Machine-learning estimates for materials that may not exist

When CaYCuS3 in Pnma is calculated with ML-r2SCAN+rVV10, the static dielectric constant is 14.3.
When the (20$\bar{1}$) facet of CaPd$_{3}$Rh$_{2}$ in C2/m, no. 12 is calculated with an ML model of the study of adsorption in HSE06+D4 (starting from r2SCAN's structures), the E$_{ads}$(S) from HSE06+D4 is -2.54 eV.